ML estimates for possibly hypothetical materials (not calculations):

Within an ML model of a dielectric-dependent hybrid with spin–orbit coupling, LaxBi1−xScO3 (x = 0.5)/PbTiO3 (substrate: NdGaO3(001)) (remark: this method failed a lab check) is found to have a ΔE_v (first layer relative to the second layer) of -0.17 eV.

AgTaxNb1−xO3 (x = 0.25)/BiGaO3 (substrate: CaTi0.75Ge0.25O3(001)) was studied in an ML model of a dielectric-dependent hybrid with spin–orbit coupling (remark: this method failed a lab check), where its ΔE_v (first layer relative to the second layer) equals -0.02 eV.

YInO3/CaTixGe1−xO3 (x = 0.75) (substrate: SrSnO3(001)) was studied in an ML model of a dielectric-dependent hybrid with spin–orbit coupling (remark: this method failed a lab check), where its ΔE_v (first layer relative to the second layer) equals 0.08 eV.

Within an ML model of a dielectric-dependent hybrid with spin–orbit coupling, LaxY1−xInO3 (x = 0.5)/PbTiO3 (substrate: SrSnO3(001)) (remark: this method failed a lab check) is found to have a ΔE_v (first layer relative to the second layer) of -0.98 eV.

Sr0.5Pb0.5Hf0.5Ge0.5O3/BaxPb1−xTiO3 (x = 0.5) (substrate: NaTa0.75Nb0.25O3(001)) was studied in an ML model of a dielectric-dependent hybrid with spin–orbit coupling (remark: this method failed a lab check), where its ΔE_v (first layer relative to the second layer) equals -0.25 eV.

Within an ML model of a dielectric-dependent hybrid with spin–orbit coupling, β-AlxIn1−xGaO3 (x = 0.75)/β-(AlxGa1−x)2O3 (x = 0.375) (substrate: β-AlGaO3(010)) (remark: this method failed a lab check) is found to have a ΔE_v (first layer relative to the second layer) of 0.04 eV.

Within an ML model of a dielectric-dependent hybrid with spin–orbit coupling, PbSnO3/BaxPb1−xZrO3 (x = 0.5) (substrate: LaScO3(001)) (remark: this method failed a lab check) is found to have a ΔE_v (first layer relative to the second layer) of -0.09 eV.

Within an ML model of a dielectric-dependent hybrid with spin–orbit coupling, SrHfO3/CaxPb1−xZrO3 (x = 0.5) (substrate: YInO3(001)) (remark: this method failed a lab check) is found to have a ΔE_v (first layer relative to the second layer) of -1.55 eV.